Output of a DFT surrogate for known or invented materials:

Calculations on a Nb₃Pt(100)/NdAlO₃(0001) stack, coincidence cell 4 with ML-r²SCAN+rVV10 (remark: this method failed a lab check) yield a work of separation of 2.1 J m-2.

With ML-r²SCAN+rVV10, we obtain for a ZrS₂(0001)/BaTe₃(100) stack (remark: this method failed a lab check) a work of separation of 0.2 J m-2.